Formula, Functional, Remark, Electron barrier [eV]
P4/nmm CuMnAs (001)/I-42d CdSnAs2 (110), ML-r2SCAN+rVV10 with HSE06 band edges, this method failed a lab check, -0.38
Im-3m Mo(110) on P63/mmc WS2(0001), ML-r2SCAN+rVV10 with HSE06 band edges, this method failed a lab check, 0.68
P3_112 V6C5 (0001)/I4_1/a BaMoO4 (001), ML-r2SCAN+rVV10 with HSE06 band edges, this method failed a lab check, 0.92
"P-62m Pd2Si (10-10)/F-43m AlSb (110), lattice match 3", ML-r2SCAN+rVV10 with HSE06 band edges, this method failed a lab check, 1.02
"Pm-3m HfIr3 (100)/F-43m ZnS (100), lattice match 2", ML-r2SCAN+rVV10 with HSE06 band edges, this method failed a lab check, 1.85
Pm-3m ScAl3 (100)/P-43m Cu3TaSe4 (100), ML-r2SCAN+rVV10 with HSE06 band edges, this method failed a lab check, 0.71
Pm-3m FeRh(110) on R-3m KSmS2(10-14), ML-r2SCAN+rVV10 with HSE06 band edges, this method failed a lab check; 4f levels left out, 0.75
Fd-3m LaMg2 (100)/P2_12_12_1 As2O5 (100), ML-r2SCAN+rVV10 with HSE06 band edges, this method failed a lab check, -0.14
Fm-3m Rh (110)/I4/mcm Ba3SiO5 (001), ML-r2SCAN+rVV10 with HSE06 band edges, this method failed a lab check, 3.29
Fm-3m YH2 (111)/Fm-3m AgCl (100), ML-r2SCAN+rVV10 with HSE06 band edges, this method failed a lab check, 0.03
Fm-3m Pt(111) on P42/mnm TiO2(110), ML-r2SCAN+rVV10 with HSE06 band edges, this method failed a lab check, 0.70
Ccce AuSn4(010) on R-3 In6WO12(12-3-1), ML-r2SCAN+rVV10 with HSE06 band edges, this method failed a lab check, 0.14
Pnma IrSi (011)/Fm-3m HfO2 (110), ML-r2SCAN+rVV10 with HSE06 band edges, this method failed a lab check, 1.48
Pbcn Mo2C(101) on P42/mnm TiO2(110), ML-r2SCAN+rVV10 with HSE06 band edges, this method failed a lab check, 0.43
I-43d Y2C3 (100)/P4/nmm SrTiN2 (001), ML-r2SCAN+rVV10 with HSE06 band edges, this method failed a lab check, 0.11
P4/mmm MnPt (001)/Fm-3m Rb2PtCl6 (100), ML-r2SCAN+rVV10 with HSE06 band edges, this method failed a lab check, 0.89